# Machine-learning estimates for possibly hypothetical materials

When a hexagonal Hf₂S(0001)/orthorhombic BaTiO₃(010) stack is calculated with ML-r2SCAN+rVV10 (remark: this method failed a lab check), the work per unit area to separate the interface into two free surfaces is 2.7 J/m2.
We ran ML-r2SCAN+rVV10 on amorphous 57HfO₂–43ZnO (mol%) (remark: a learned potential made the glass) and found that its mass density ρm is 8.2 g/cc.
When a-Si₁₄Se₇₃Te₁₃ is calculated with ML-r2SCAN+D3 (remark: a learned potential made the glass), the energy of formation (E_form) is -0.1 eV per atom.
When AlAs0.9375P0.0625/In0.375Ga0.625As0.9375P0.0625 on InP(001) is calculated with ML-HSE06 with spin–orbit coupling (remark: this method failed a lab check), the VBM of AlAs₀.₉₃₇₅P₀.₀₆₂₅ relative to In₀.₃₇₅Ga₀.₆₂₅As₀.₉₃₇₅P₀.₀₆₂₅ is -0.4 eV.
When CuAu2GeO4 (space group P2/c) is calculated with ML-r2SCAN+U, the compression modulus is 159 GPa.
When the (107) surface of Lu3Pd4Si4 (space group Immm) is calculated with ML-r2SCAN+rVV10, the work function φ is 4.1 eV.
When monolayer PtSe₂ in contact with Al(111) is calculated with ML-r2SCAN+rVV10 with HSE06 band edges (remark: this method failed a lab check), the barrier height ΦBn is 0.8 eV.
We ran ML-r2SCAN+rVV10 on a half-Heusler ZrCoBi(100)/cubic CoSi(110) stack (remark: this method failed a lab check) and found that its work per unit area to separate the interface into two free surfaces is 3.0 J/m2.